Formula & Space group & Theory & Result \\
\hline
TmY15O24 & C2 & ML-r2SCAN & electronic contribution to the dielectric constant from r2SCAN 3.75 \\
CuGaSeS & I212121 & ML-r2SCANh & electronic part of the relative permittivity (εel) 7.30 \\
CdP2Se2S2 & C2, monoclinic & ML-r2SCAN & electronic contribution to the dielectric constant from r2SCAN 7.17 \\
Sr2Zr3O8 & R-3m, rhombohedral & ML-r2SCAN & electronic part of the relative permittivity (εel) 3.70 \\
CsBC2F8 & P2_1/m, monoclinic & ML-HSE06 & electronic part of the relative permittivity (εel) 1.87 \\
BeSe & P6_3mc, hexagonal & ML-r2SCAN & electronic part of the relative permittivity (εel) 5.57 \\
RaPb(PO4)2 & C2/c, monoclinic & ML-r2SCAN & electronic part of the relative permittivity (εel) 3.23 \\
NaCa3ScGeMo2O13 & Cmme, orthorhombic & ML-HSE06, on the structure from r2SCAN+U & electronic part of the relative permittivity (εel) 3.56 \\
C11H8BrNO3 & P-1, triclinic & ML-r2SCAN & electronic contribution to the dielectric constant from r2SCAN 3.12 \\
Mg5AlZn3GaO11 & P-1, triclinic & ML-r2SCAN & electronic part of the relative permittivity (εel) 3.42 \\
Sr9La6Al6Tc4O35 & Immm, orthorhombic & ML-r2SCAN & electronic contribution to the dielectric constant from r2SCAN 4.78 \\
LaYAl2O6 & Imm2, orthorhombic & ML-HSE06 & electronic part of the relative permittivity (εel) 3.94 \\
YHf4ScTi2N10 & Pnma & ML-r2SCAN & electronic contribution to the dielectric constant from r2SCAN 10.1 \\
Na2CaOsN4 & I-42m, tetragonal & ML-r2SCAN & electronic part of the relative permittivity (εel) 4.99 \\
CsCl-type LiCl & - & ML-r2SCAN and r2SCAN+rVV10 & electronic part of the relative permittivity (εel) 3.02 \\
ordered Cs0.5Rb0.5SbTeO & P2_1, monoclinic & ML-r2SCAN & electronic contribution to the dielectric constant from r2SCAN 5.58 \\